crystal  method  remark  work of separation [J/m²]
I4/mmm Sr4As2O(001) on P21/m Er2Gd4S9(001), fit 2  ML-r2SCAN+rVV10  this method failed a lab check  1.00
Au(111) on top of Ru2Si(100)  ML-r2SCAN+rVV10  this method failed a lab check  3.19